Learned estimates of DFT results for possibly hypothetical materials (not first-principles results).

ML-r2SCAN+rVV10 with HSE06 band edges gives Al_S in As2S7 in #14 (in the growth regime where the defect forms most readily) (remark: further charges may be stable) a formation energy E_f of the defect with charge +1 for a Fermi level at the top of the valence band of 1.90 eV.
ML-r2SCAN with HSE06 band edges predicts that interstitial H in Sr3Ta6Si4O26 in P-62m (in the growth that favours it most) (remark: further charges may be stable) has a formation energy E_f of the defect with charge +1 for a Fermi level at the top of the valence band of -2.69 eV.
ML-r2SCAN with HSE06 band edges gives P_Se in ordered CuGaSe0.5S1.5 in #5 (in the growth regime where the defect forms most readily) (remark: further charges may be stable) a formation energy E_f of the defect with charge +1 for a Fermi level at the top of the valence band of 1.54 eV.
ML-r2SCAN with HSE06 band edges gives Br on O's site in MgZn4O5 in P3m1 (in the growth that favours it most) (remark: further charges may be stable) a formation energy E_f of the defect with charge +1 for a Fermi level at the top of the valence band of -1.36 eV.
ML-r2SCAN with HSE06 band edges gives Ge_Si in Ga2SiSe in #122 (in the growth regime where the defect forms most readily) (remark: further charges may be stable) a formation energy E_f of the defect with charge +1 for a Fermi level at the top of the valence band of 0.49 eV.
ML-r2SCAN+rVV10 with HSE06 band edges gives interstitial Sb in InAlSb2 in I-42d (in the growth that favours it most) (remark: further charges may be stable) a formation energy E_f of the defect with charge +1 for a Fermi level at the top of the valence band of 2.49 eV.
ML-r2SCAN with HSE06 band edges gives Cd on Se's site in MgCd3Se4 in P-43m (in the growth that favours it most) (remark: further charges may be stable) a formation energy E_f of the defect with charge +1 for a Fermi level at the top of the valence band of 1.11 eV.
ML-r2SCAN with HSE06 band edges gives In_Cd in ordered Mg0.5Cd0.5O in #8 (in the growth regime where the defect forms most readily) (remark: further charges may be stable) a formation energy E_f of the defect with charge +1 for a Fermi level at the top of the valence band of -2.37 eV.
ML-r2SCAN with HSE06 band edges predicts that H_i in Sr2P6O17 in #4 (in the growth regime where the defect forms most readily) (remark: further charges may be stable) has a formation energy E_f of the defect with charge +1 for a Fermi level at the top of the valence band of -2.39 eV.
ML-r2SCAN with HSE06 band edges gives Sr_Cu in SrCuAs in #194 (in the growth regime where the defect forms most readily) (remark: further charges may be stable) a formation energy E_f of the defect with charge +1 for a Fermi level at the top of the valence band of 2.78 eV.
ML-r2SCAN with HSE06 band edges gives H_i in LaGaTe3 in #167 (in the growth regime where the defect forms most readily) (remark: further charges may be stable) a formation energy E_f of the defect with charge +1 for a Fermi level at the top of the valence band of 1.06 eV.
ML-r2SCAN with HSE06 band edges gives V_Al in ordered CuIn0.4Al0.6O2 in #12 (in the growth regime where the defect forms most readily) (remark: further charges may be stable) a formation energy E_f of the defect with charge +1 for a Fermi level at the top of the valence band of 4.42 eV.